Surrogate-model predictions

{"compound": "hexagonal LaGa2 (10-11) on top of hexagonal PbI2 (0001) [4H polytype]", "method": "ML-predicted r2SCAN+rVV10", "remark": "this method failed a lab check: work of separation", "work of separation [J/m²]": 0.36}
{"compound": "Pt(111) on TiC(110) (rock salt structure)", "method": "ML-predicted r2SCAN+rVV10", "remark": "this method has passed no lab check, and failed one on pairs that react", "work of separation [J/m²]": 4.98}
{"compound": "I4/mcm Mo2B(211) on P-3m1 Ge2Sb2Te5(0001)", "method": "ML-predicted r2SCAN+rVV10", "remark": "this method failed a lab check: work of separation", "work of separation [J/m²]": 2.03}
{"compound": "tetragonal Sn (101) on top of tetragonal Ni2B (110)", "method": "ML-predicted r2SCAN+rVV10", "work of separation [J/m²]": 3.34}
{"compound": "hexagonal AuSn (0001) on top of orthorhombic Ga (001)", "method": "ML-predicted r2SCAN+rVV10", "work of separation [J/m²]": 1.99}
{"compound": "tetragonal HfO2 (100) on top of cubic SrCl2 (110)", "method": "ML-predicted r2SCAN+rVV10", "work of separation [J/m²]": 1.39}
{"compound": "hexagonal NbSi2 (0001) on top of tetragonal Ba2SnO4 (001)", "method": "ML-predicted r2SCAN+rVV10", "remark": "this method failed a lab check: work of separation", "work of separation [J/m²]": 1.25}
{"compound": "P6322 Ni3N(0001) on R-3m TlErS2(0001)", "method": "ML-predicted r2SCAN+rVV10", "remark": "this method failed a lab check: work of separation", "work of separation [J/m²]": 0.92}
{"compound": "hexagonal La (0001) on top of trigonal AgScSe2 (10-12)", "method": "ML-predicted r2SCAN+rVV10", "remark": "this method failed a lab check: work of separation", "work of separation [J/m²]": 2}
{"compound": "tetragonal NbP (101) on top of trigonal MgCl2 (0001)", "method": "ML-predicted r2SCAN+rVV10", "remark": "this method failed a lab check: work of separation", "work of separation [J/m²]": 0.24}
{"compound": "tetragonal RuO2 (110) on top of hexagonal TiSe (10-10)", "method": "ML-predicted r2SCAN+rVV10", "work of separation [J/m²]": 1.85}
{"compound": "cubic Fe3Al (100) on top of tetragonal RuO2 (110)", "method": "ML-predicted r2SCAN+rVV10", "work of separation [J/m²]": 4.3}
{"compound": "hexagonal CoSn (10-10) on top of orthorhombic LiB3O5 (210)", "method": "ML-predicted r2SCAN+rVV10", "remark": "this method failed a lab check: work of separation", "work of separation [J/m²]": 0.96}
{"compound": "I4/mmm Hf3Te2(001) on R-3m Ba2NF(10-14)", "method": "ML-predicted r2SCAN+rVV10", "remark": "this method failed a lab check: work of separation", "work of separation [J/m²]": 0.48}
{"compound": "cubic PdGa (100) on top of trigonal Co2AlSi2 (11-20)", "method": "ML-predicted r2SCAN+rVV10", "work of separation [J/m²]": 2.51}
{"compound": "hexagonal NbAu2 (11-20) on top of rhombohedral AgScO2 (0001)", "method": "ML-predicted r2SCAN+rVV10", "remark": "this method failed a lab check: work of separation", "work of separation [J/m²]": 2.2}